Surrogate-model predictions

## Pbam Y4C5(100) on Fm-3m ErAs(100)
ML-predicted r2SCAN+rVV10 results
ideal work of separation (W_sep): 1.08 J m-2

## Nb2AlC(0001) on top of Cu2GeTe3(101)
ML-predicted r2SCAN+rVV10 results
ideal work of separation (W_sep): 3.06 J m-2